Neural-network predictions for real and hypothetical materials

crystal	method	remark	W_sep [J m⁻²]
orthorhombic Sr3P4(010) grown on cubic TiN(100)	ML-r²SCAN+rVV10	this method failed a lab check	0.74
Pm-3m TbMg(110) on F-43m GaAs(110)	ML-r²SCAN+rVV10	this method failed a lab check	2.27